# Predictions of a model fitted to DFT for known or invented materials

ML-r²SCAN run on Sr3MgAl (Cmcm, orthorhombic) finished: bulk modulus = 20.4 GPa
ML-r²SCAN run on Sb2O5 (C2/c, monoclinic) finished: bulk modulus = 152 GPa